Estimates, from a fitted model

# ML-estimated tensile modulus [gigapascals]; ML-estimated formation enthalpy [eV/atom]
SiNi3Ru, 240 -0.35
Li2Ge2Tm, 100 -0.62
In0.8Co6.32W0.8624V0.0176, 220 0.03
Yb2Zr2O7, 240 -3.76
Ti0.86W0.14C, 490 -0.88
Li2ErTePS7, 41 -0.99
LaCdNi4, 130 -0.30
VB0.52O0.48, 370 -1.44
ZrTi4Sn4O, 160 -0.92
Ti3Si0.52Ge0.48C2, 320 -0.90
Ti0.5W0.5C, 519 -0.61
Mg6Co7, 110 -0.02
TiCo8, 210 -0.14
hexagonal TiNi2 (P6_3/mmc, #194), 220 -0.37
NbAlFe2, 340 -0.35
PSe2, 23 -0.16
Ba0.42Pd4Sb5.3Sn6.7, 90 -0.40
TiZr4GeN4, 310 -1.68
ZrCoP, 290 -1.19
Yb0.55Sc1.45Si2O7, 200 -3.52
Al4Dy6Eu2Ge10Mg3, 110 -0.71
SrPNO, 90 -2.05
AlPrC2, 190 -0.40
cubic Yb4Ge6Pt7 (Im-3m, #229), 110 -0.93
NdV5O14, 70 -2.59
GeMn2B2, 250 -0.30
ErFeP5, 210 -0.70
Ca8Mn2FeN8, 120 -0.96
Ni6SnO8, 210 -1.37
Ta0.04W0.96Cr2, 320 0.05
TaVCr2O8, 210 -2.59
GaRhW, 230 -0.31